Properties predicted by machine learning for real and hypothetical materials (not first-principles results)

| Formula | Method | Remark | Conduction-edge offset (Nb0.6Hf0.4O2.3 relative to 4H-SiC) [eV] |
|---|---|---|---|
| 4H-SiC with an a-Nb0.6Hf0.4O2.3 overlayer | ML-r²SCAN with hybrid band edges | a learned potential made the glass; this method failed a lab check | -0.05 |